According to ML-r2SCAN+rVV10, I4/mmm Ba4Sb2O(001) on Fd-3m Ge(111) (remark: this method failed a lab check) has a work of separation per unit area of 1.0 J m-2. According to ML-r²SCAN, a ZrRh2Si2(100) slab [P4/nmm] has an electron work function of 4.5 eV. According to ML-r²SCAN, the (21-30) surface of Au2Pd [P6/mmm] has an electron work function of 5.2 eV. At the ML-r2SCAN+rVV10 level, Gd3BiO3(100)/AlSb(100), coincidence cell 2 (remark: this method failed a lab check) shows a work of separation per unit area of 1.3 J m-2. According to ML-r2SCAN+D3, amorphous Si7As21Te12Se60 (at.%) (remark: a learned potential made the glass) has an energy of formation of -0.1 eV atom⁻¹. According to ML-r²SCAN, BeIn4Te7 [C2/m] has a high-frequency dielectric constant ε_∞ (r2SCAN) of 9. At the ML-r2SCAN+rVV10 level, I-42d CuAlS2(110) on P21/c Ba2TiO4(10-1) (remark: this method failed a lab check) shows a work of separation per unit area of 1.3 J m-2. According to ML-r2SCAN+rVV10, a film of Ni(111) on Sr-terminated SrVO3(001) (remark: this method failed a lab check) has an interface separation energy of 1.2 J m-2. According to ML-r²SCAN, a titanium phosphide(210) slab [Pnma] has a surface energy σ of 1.3 J m-2. According to ML-r²SCAN, the (100) surface of SnTi3O8 [Cmmm] has a surface energy σ of 0.9 J m-2. According to ML-r²SCAN, a dilute Si solute in fcc tin has an enthalpy of dissolution of the solute from its elemental form of 1.0 eV. According to ML-r2SCAN+U, AlMoO3 [P21/c] has a hole effective mass of 8 m₀.